Predictions of a model fitted to DFT.

Na14Zn2O9 in P-3, V_Na defect by ML-HSE06 hybrid DFT (remark: further charges may be stable) → charge-state transition level (0/-1) referenced to the VBM 0.9 eV
Na4P2S6 (sodium hexathiohypodiphosphate) in C2/m, Ca_Na defect by ML-r2SCAN with HSE06 band edges (remark: further charges may be stable) → charge-state transition level (0/-1) referenced to the VBM 3.2 eV
MgTe in F-43m, O on Te's site by ML-r2SCAN+rVV10 with HSE06 band edges (remark: further charges may be stable) → charge-state transition level (0/-1) referenced to the VBM 2.9 eV
BaHfF6 (barium hexafluorohafnate) in Cmme, Nb_Hf defect by ML-HSE06 hybrid DFT (remark: further charges may be stable) → charge-state transition level (0/-1) referenced to the VBM 7.4 eV